Estimates, from a fitted model

For each compound: ML-estimated lattice constant c [Å]; ML-estimated shear modulus [GPa]
Tl3CuI5 (P-62c) 9.98 6.8
tetragonal Mn0.81Co0.19Sb2O4 (P42/mbc) 6.64 19.5
hexagonal Ce1.8Tb1.2Ag0.81SnS7 (P63) 6.52 29.2
trigonal Mg2NbAg3O6 (P3112) 14.77 45.8
CaSnNi2 (P63/mmc) 9.13 33.9
hexagonal BaPdSn (P63mc) 6.60 20.6
tetragonal Na4NH (I41/a) 11.30 16.7
trigonal Ba1.9Ca0.1SrTe3 (P-3m1) 11.67 19.3
tetragonal Cr0.29Re0.71O2 (P42/mnm) 6.65 111
hexagonal NiTiN2 (P63/mmc) 8.69 127
hexagonal Ga2Ag2Bi2Se3Cl8 (P-62c) 15.53 10.1
tetragonal BaAg2Se2 (I4/mmm) 9.89 18.0
hexagonal AgCaAs3O9 (P-6c2) 9.50 33.0
rhombohedral Mn2GaTaO6 (R3c) 13.37 75
tetragonal Ca2LuCu3O6 (P4/mmm) 9.06 53
tetragonal Ce8Bi2S15 (I41cd) 12.48 31.6
Rb6ZnSe4 (P63mc) 9.35 8.5
tetragonal La2Ru1.67Zn0.5Li0.5 (P4/mbm) 6.00 21.2
hexagonal BaCsH3Pt (P63/mmc) 7.94 11.7
hexagonal Sr0.99Sb7Ni13.01 (P-6) 5.13 51
hexagonal PrVAl3 (P63/mmc) 6.98 60
NaEu4C3I3N6 (P63/mmc) 10.40 20.2
Ba6Li2Cr2Ru2O17 (P63/mmc) 17.64 43.3
rhombohedral Sr3In1.02Co0.98O6 (R-3c) 12.76 60
trigonal Li3La2Sc (P-3m1) 7.37 12.2
hexagonal Ti5.096Al0.192Si2.212P0.5 (P63/mcm) 5.52 93
hexagonal Mg0.84Co0.16O (P63mc) 9.55 109
rhombohedral NaTbSe2 (R-3m) 21.25 25.7
Zn5Sb3 (I4/mcm) 8.52 18.1
tetragonal TbCrTeO (P4/nmm) 11.54 37.5
tetragonal SrP3W (I4mm) 10.04 42.1
Au5Sn3 (I4/mcm) 9.19 22.3